Estimated by a model fitted to DFT

Task: estimate the surrogate r²SCAN+rVV10 result for rhombohedral Ti5Al2C3(0001)/fcc Pd(100).
Answer: interfacial work of separation 5.49 J/m²

Task: estimate the surrogate r²SCAN+rVV10 result for delafossite PtCoO2(0001)/hexagonal Nb5N6(0001).
Answer: interfacial work of separation 4.07 J/m²

Q: What does surrogate r²SCAN+rVV10 give for rutile IrO2(100)/cubic LaSb(100)?
A: The interfacial work of separation is 2.49 J/m².

Task: estimate the surrogate r²SCAN+rVV10 result for hexagonal LaZn5(11-21)/orthorhombic NbB(010).
Answer: interfacial work of separation 3.44 J/m²

Task: estimate the surrogate r²SCAN+rVV10 result for P-6m2 MoC(10-11) on Fm-3m Pt(111).
Answer: interfacial work of separation 4.34 J/m²

Q: What does surrogate r²SCAN+rVV10 give for hexagonal C(0001)/face-centered cubic Ag(111)?
A: The interfacial work of separation is 0.5 J/m².

Q: What does surrogate r²SCAN+rVV10 give for rhombohedral GeTe(11-20)/hexagonal Na3As(0001)?
A: The interfacial work of separation is 0.77 J/m².

Task: estimate the surrogate r²SCAN+rVV10 result for half-Heusler YPtSb(110)/skutterudite IrSb3(110).
Answer: interfacial work of separation 1.88 J/m²

Task: estimate the surrogate r²SCAN+rVV10 result for cubic Ti2C(110)/tetragonal AlInAs2(112) [zincblende (110)] (remark: this method failed a lab check: work of separation).
Answer: interfacial work of separation 3.36 J/m²

Q: What does surrogate r²SCAN+rVV10 give for Imma Zn2SnO4(010) [spinel (110)] on R-3m CsICl2(10-11)?
A: The interfacial work of separation is 1 J/m².

Task: estimate the surrogate r²SCAN+rVV10 result for monoclinic Co2Al9(001)/cubic RuAl(100).
Answer: interfacial work of separation 6.56 J/m²

Task: estimate the surrogate r²SCAN+rVV10 result for P63/mmc Re(0001) on P63/mmc BaNiO3(11-20) (remark: this method failed a lab check: work of separation).
Answer: interfacial work of separation 2.2 J/m²

Task: estimate the surrogate r²SCAN+rVV10 result for hexagonal Hf(10-11)/α-Al(110).
Answer: interfacial work of separation 3.37 J/m²

Q: What does surrogate r²SCAN+rVV10 give for Ta(110) on LaB6(111) (calcium hexaboride structure) (remark: this method has passed no lab check, and failed one on pairs that react)?
A: The interfacial work of separation is 3.81 J/m².

Q: What does surrogate r²SCAN+rVV10 give for tetragonal Ta2Se(001)/TiO2(100) [P42/mnm] (remark: this method failed a lab check: work of separation)?
A: The interfacial work of separation is 0.36 J/m².

Q: What does surrogate r²SCAN+rVV10 give for orthorhombic NiSi(111)/hexagonal InGaO3(0001) (remark: this method failed a lab check: work of separation)?
A: The interfacial work of separation is 2.05 J/m².